Surrogate-model predictions

[surrogate HSE06 hybrid DFT] monoclinic HfO₂ (P2₁/c), defect pair of the Ni interstitial and Na at the Hf position (Niᵢ–Na_Hf): binding energy (positive if they attract) (Na_Hf(-2) + Ni_i(+2) → Na_Hf–Ni_i(0)) = 2.95 eV
[ML-predicted r2SCAN meta-GGA] Al2O3 (C2/m), Re migration by the vacancy mechanism, θ-phase, on Al's site, paired with a vacancy of Al, charge -4: migration barrier = 2.7 eV